Estimates, from a fitted model

For each compound: ML-estimated ion-clamped dielectric constant; ML-estimated formation enthalpy [eV/atom]; ML-estimated mean atomic volume [Å³ per atom]; ML-estimated incompressibility [GPa]; ML-estimated Debye temperature [K]
EuMg2As2 (#164) = 8.4, -1.11, 24.5, 49, 300
Ba4Ti3O10 (I4/mmm) = 4.90, -3.38, 13.97, 120, 410
LaAlS3 = 6.9, -1.94, 21.0, 80, 340
Ba3Sc4O9 = 4.11, -3.62, 14.71, 120, 450
SrTi4Zn3O12 = 5.4, -2.89, 10.61, 190, 590
CuSeB2 = 8.3, -0.12, 13.01, 110, 420
EuZnCdSb2 = 16.4, -0.58, 27.9, 43, 190
Tb2CuS4 = 7.4, -1.81, 20.9, 77, 280
LiZrIn2H4N5 = 4.76, -0.45, 10.75, 74, 420
MnSn2S4 = 9.1, -0.65, 22.2, 38, 230
MgAs2 = 8.7, -0.41, 23.9, 41, 270
MnBi2O4 = 5.1, -1.50, 16.09, 53, 240
Sr2NiO2F2 = 3.19, -3.02, 13.97, 90, 400
rubidium magnesium hydride (RbMgH3) = 3.32, -0.35, 14.40, 32, 420
LuBr3 = 3.45, -2.12, 33.2, 18, 140
Nb3AgI16 = 7.0, -0.48, 38.2, 13, 110
Cd0.98Co0.02Se = 6.2, -0.71, 27.9, 53, 180
SrEu2O4 = 4.23, -3.34, 15.31, 120, 360
CsCoSe2 = 5.7, -0.77, 29.9, 24, 160
SrYGaO4 (#139) = 3.79, -3.18, 13.12, 140, 500
FeBN2 = 8.5, -0.51, 8.79, 210, 690
Zn2InPN4 = 5.0, -0.51, 11.56, 180, 540
NdMnPS = 9.6, -1.52, 20.7, 67, 280
In0.973Te0.8Se0.2 = 13.0, -0.42, 29.6, 34, 170
Cs3Eu2Ga3P2Se12 = 5.00, -1.15, 30.8, 21, 160
KFeMo2O8 = 3.72, -1.98, 16.38, 31, 290
RbPrTe2 (#166) = 6.0, -1.61, 39.1, 27, 170
Nd2Ga2ReO8 = 4.23, -2.72, 12.56, 150, 410
Rh2MgSe4 = 10.1, -0.70, 20.8, 90, 240
CeCl0.2I0.8O = 4.14, -3.11, 24.5, 39, 210
Na4TaN3 = 3.96, -0.63, 15.82, 52, 350
Hf0.7Ru0.3Pb2F8 = 2.86, -2.86, 14.91, 46, 230